Estimates, from a fitted model

# ML-estimated thermal conductivity λ [W/(cm K)]; ML-estimated average atomic volume [Å^3]; ML-estimated melting temperature T_m [K]; ML-estimated characteristic Debye temperature [K]; ML-estimated bulk modulus B [GPa]
AgBSe$_{2}$ 0.0103 19.1 929 210 69
La$_{2}$Nb$_{2}$SiO$_{10}$ 0.0168 13.2 1921 430 132
Y0.04Ce0.96OSbSe2 0.0075 23 1352 210 65
CsBCCl7 0.0075 28 353 140 7.5
NaCsO (I-4m2) 0.0120 22 896 200 29.6
K$_{2}$ZrWO$_{6}$ 0.056 13.5 2120 500 147
Pb$_{0.52}$Sr$_{0.48}$Se 0.0101 30 1481 200 45.1
Na$_{3}$Al$_{3}$Si$_{9}$Pd$_{2}$Se$_{26}$ 0.0103 25 983 190 25.0
SnSe3 0.0153 26 851 180 27.1
Zn$_{0.49}$Be$_{0.51}$Se 0.089 19.7 1632 340 76
Ba$_{3}$Bi$_{5}$Mg 0.053 37 1104 150 33.9
Ti$_{2}$Tl$_{2}$S$_{5}$ (C2/c, no. 15) 0.0071 23 1116 210 33.4
SrBeSb2 0.0241 26 1275 250 49.4
NbCu$_{3}$Se$_{1.03}$S$_{2.97}$ 0.0297 21 1366 280 43.7
Te$_{3}$Br$_{2}$ 0.0073 33 571 140 18.5
Er$_{2}$Ca$_{12}$P$_{7}$ 0.0188 27 1711 330 48.9